Surrogate-model predictions

| crystal | method | work of separation [J/m²] |
|---|---|---|
| Ni$_{2}$In$_{3}$(10-10) with a FeCo(110) overlayer | surrogate r2SCAN+rVV10 | 2.91 |